NaCaAl₄F₁₅ (#53)
functional: ML-r2SCAN
electronic permittivity: 1.90

RbAg2VSeS3 (Ama2)
functional: ML-r2SCAN
electronic permittivity by r2SCAN: 5.31

Li3AuO3 (P42/mnm)
functional: ML-r2SCAN
electronic permittivity: 4.04

Ag₂BeSiTeS₃ (#86)
functional: ML-r2SCAN
electronic permittivity by r2SCAN: 6.23

magnesium niobate (#148)
functional: ML-r2SCAN
electronic permittivity by r2SCAN: 4.20

SiHBr (#11)
functional: ML-r2SCAN
electronic permittivity by r2SCAN: 3.80

MgBe₇Ge₈As₄P₁₂ (#1)
functional: ML-r2SCAN
electronic permittivity by r2SCAN: 10.0

NaRbHgZnBr6 (P2221)
functional: ML-r2SCAN
electronic permittivity by r2SCAN: 3.22

beryllium fluoride (#136)
functional: ML-r2SCAN
electronic permittivity by r2SCAN: 1.89

ScAlN₂ (#26)
functional: ML-r2SCAN
electronic permittivity: 5.42

C₁₀H₁₈O₁₀Sr (#2)
functional: ML-HSE06
electronic permittivity: 2.43

Ga5CoGe2B10O26 (P-1)
functional: ML-HSE06
electronic permittivity: 3.17

Cs₆SBr₄ (#167)
functional: ML-r2SCAN
electronic permittivity by r2SCAN: 2.80

SbAsO₄ (#52)
functional: ML-r2SCAN
electronic permittivity by r2SCAN: 4.30

Na10Nb3Sb2O5F25 (P1)
functional: ML-r2SCAN
electronic permittivity: 2.14

LaCu₃O₆ (#164)
functional: ML-r2SCAN
electronic permittivity by r2SCAN: 9.5

Ti₃Ir₂O₅F₁₀ (#2)
functional: ML-r2SCAN
electronic permittivity by r2SCAN: 6.31

Ba₃O(SO₄)₂ (#63)
functional: ML-HSE06
electronic permittivity: 2.68

UO(P₂O₇) (#12)
functional: ML-r²SCAN and r²SCAN+rVV10
electronic permittivity: 3.20

Sr2Se11O24 (P1)
functional: ML-HSE06, on the structure from r²SCAN+rVV10
electronic permittivity in HSE06: 3.44

AcAlTiO₅ (#15)
functional: ML-HSE06
electronic permittivity: 4.12

argyrodite-type Ag₇AsS₆
functional: ML-HSE06, on the structure from r²SCAN
electronic permittivity in HSE06: 6.96

Zn₂Be₃Te₅ (#36)
functional: ML-r2SCAN
electronic permittivity by r2SCAN: 7.24

PbMgCdO₄ (#91)
functional: ML-r2SCAN
electronic permittivity by r2SCAN: 4.49

MnCrO4 (Cmcm)
functional: ML-HSE06
electronic permittivity: 5.09

HfFeGeS₅ (#15)
functional: ML-HSE06
electronic permittivity: 6.97

Y₉V₂MoRu₃O₂₉ (#123)
functional: ML-r²SCAN+U and HSE06
electronic permittivity: 5.42

LiPrS2 (R-3m)
functional: ML-r2SCAN
electronic permittivity by r2SCAN: 5.61

Ba₁₀Hf₂Te₃Se₁₁ (#215)
functional: ML-HSE06
electronic permittivity: 4.76

lithium magnesium germanate (#31)
functional: ML-r2SCAN
electronic permittivity: 2.82

Na6In2Ga2Se19 (P21/m)
functional: ML-r²SCAN and r²SCAN+rVV10
electronic permittivity: 6.49

Nb₂Mo₃O₁₄ (#31)
functional: ML-HSE06
electronic permittivity: 4.45